Estimated by a model fitted to DFT

ML-estimated HSE06 hybrid DFT predicts that a defect pair of a P atom occupying a Si lattice site and a C vacancy in zinc-blende silicon carbide has a binding energy of the complex for (P_{Si}-V_{C})^{+1} from P_{Si}^{+1} + V_{C}^{0} (positive if bound) of 1.05 eV.

ML-predicted HSE06 hybrid DFT predicts that a defect pair of a Se atom occupying a N lattice site and Li at an interstitial site in wurtzite gallium nitride has a binding energy of the complex for Fermi level at the conduction band minimum (positive if bound) of -0.35 eV.

ML-HSE06 hybrid DFT gives a defect pair of an Al atom occupying a Si lattice site and a Si vacancy in α-quartz silica a binding energy of the complex for (Al_{Si}-V_{Si})^{-1} from Al_{Si}^{-1} + V_{Si}^{0} (positive if bound) of 0.98 eV.

ML-predicted HSE06 hybrid DFT predicts that Li on Al's site next to P on Al's site in wurtzite AlN (P63mc) has a binding energy of the complex for (Li_{Al}-P_{Al})^{+1} from Li_{Al}^{-1} + P_{Al}^{+2} (positive if bound) of 1.54 eV.

estimated HSE06 hybrid DFT gives a defect pair of a La atom occupying a Zr lattice site and Cr at an interstitial site in ordered Hf0.5Zr0.5O2 (Pc) (an ordered alloy) a binding energy of the complex for (La_{Zr}-Cr_{i})^{-2} from La_{Zr}^{-1} + Cr_{i}^{-1} (positive if bound) of 0.19 eV.

estimated HSE06 hybrid DFT gives Se on Si's site next to interstitial H in diamond cubic Si (Fd-3m) a binding energy of the complex for Fermi level in the middle of the gap (positive if bound) of 1.44 eV.

surrogate HSE06 hybrid DFT gives In on Si's site next to S on N's site in beta-Si3N4 (P63/m) a binding energy of the complex for (In_{Si}-S_{N})^{+1} from In_{Si}^{0} + S_{N}^{+1} (positive if bound) of 0.65 eV.

ML-HSE06 hybrid DFT gives a defect pair of an In atom occupying a Zr lattice site and a W atom occupying a Si lattice site in zirconium silicate (ZrSiO4) (I41/amd) (remark: shallow levels aren't counted) a (−1/−2) CTL above the VBM of 6.08 eV.

ML-predicted HSE06 hybrid DFT gives a defect pair of Fe at an interstitial site and a native O interstitial in monoclinic hafnium oxide (P21/c) (remark: shallow levels aren't counted) a (+3/+2) CTL above the VBM of 1.35 eV.

ML-estimated HSE06 hybrid DFT predicts that a defect pair of a Mo atom occupying an In lattice site and a Re atom occupying an In lattice site in cubic indium oxide has a binding energy of the complex for Fermi level at the host's own trapped hole's level (positive if bound) of -3.91 eV.

ML-HSE06 hybrid DFT gives a defect pair of a Mo atom occupying a Ti lattice site and an Y atom occupying a Ti lattice site in anatase titanium dioxide (remark: shallow levels aren't counted) a (+1/0) CTL below the CBM of 0.64 eV.

ML-estimated HSE06 hybrid DFT gives a defect pair of a C atom occupying an O lattice site and a Ca atom occupying an Y lattice site in bixbyite yttrium oxide (remark: shallow levels aren't counted) a (+3/+1) CTL above the VBM of 3.04 eV.

estimated HSE06 hybrid DFT gives K on Al's site next to Ti on Al's site in θ-Al2O3 (C2/m) a binding energy of the complex for Fermi level at the valence band maximum (positive if bound) of -0.24 eV.

ML-predicted HSE06 hybrid DFT predicts that a defect pair of H at an interstitial site and Na at an interstitial site in h-boron nitride has a binding energy of the complex for neutral pair from neutral constituents (positive if bound) of 4.55 eV.

estimated HSE06 hybrid DFT gives a defect pair of a F atom occupying a P lattice site and an In vacancy in zinc-blende indium phosphide a binding energy of the complex for neutral pair from neutral constituents (positive if bound) of 3.28 eV.

estimated r2SCAN meta-GGA predicts that diffusion of the W_{Ga}-V_{Ga} complex in zinc-blende gallium antimonide (1+ charge state) has a migration barrier of 1.89 eV.

ML-HSE06 hybrid DFT predicts that a defect pair of an I atom occupying an O lattice site and a Ti atom occupying a Si lattice site in disilicon dinitride oxide (Si2N2O) (Cmc21) (remark: shallow levels aren't counted) has a (+2/+1) CTL above the VBM of 0.49 eV.

ML-predicted HSE06 hybrid DFT gives a defect pair of a Ge atom occupying a La lattice site and a Zn atom occupying a La lattice site in hexagonal lanthanum oxide (P-3m1) a binding energy of the complex for neutral pair from neutral constituents (positive if bound) of 3.66 eV.

ML-estimated HSE06 hybrid DFT predicts that a defect pair of a Na atom occupying a Zn lattice site and a Ta atom occupying a Zn lattice site in cubic zinc selenide has a binding energy of the complex for (Na_{Zn}-Ta_{Zn})^{0} from Na_{Zn}^{-1} + Ta_{Zn}^{+1} (positive if bound) of 0.44 eV.

ML-HSE06 hybrid DFT gives a defect pair of a N atom occupying an O lattice site and Cu at an interstitial site in rutile tin dioxide (remark: shallow levels aren't counted) a (+1/0) CTL above the VBM of 2.06 eV.

surrogate HSE06 hybrid DFT gives a defect pair of Ag on a lattice site and Be at an interstitial site in diamond (carbon) a binding energy of the complex for Fermi level at the valence band maximum (positive if bound) of 1.49 eV.

estimated r2SCAN meta-GGA gives W hopping between interstitial positions in rhombohedral lanthanum aluminate (1+ charge state) a migration barrier of 1.66 eV.

estimated HSE06 hybrid DFT predicts that Sc on W's site next to a vacancy of Se in 2H-WSe2 (P63/mmc) has a binding energy of the complex for Fermi level in the middle of the gap (positive if bound) of 0.52 eV.

surrogate HSE06 hybrid DFT predicts that a defect pair of an O vacancy and Be at an interstitial site in β-gallium oxide (C2/m) has a binding energy of the complex for (V_{O}-Be_{i})^{+4} from V_{O}^{+2} + Be_{i}^{+2} (positive if bound) of -1.09 eV.